A fitted model's guesses for known or invented materials.

rhombohedral NaErS2(10-14)/monoclinic Y2GeO5(110) heterointerface by ML-r2SCAN+rVV10 with HSE06 band edges (remark: 4f levels left out) → barrier height for electrons going from Y2GeO5 to NaErS2 -0.67 eV
Lu2SrSe4 (#12), at 300 kelvin by ML-r2SCAN+rVV10 → lattice heat conductivity 3.27 W/(m·K)